Estimated by a model fitted to DFT

Crystal & Theory & W$_{sep}$ [J/m²] \\
\hline
orthorhombic ScSi(010)/tetragonal TaRu(110) stack & estimated r2SCAN+rVV10 & 3.18 \\
Fd-3m ZnRh2O4(100) on Fm-3m MgO(100) & estimated r2SCAN+rVV10 & 1.5 \\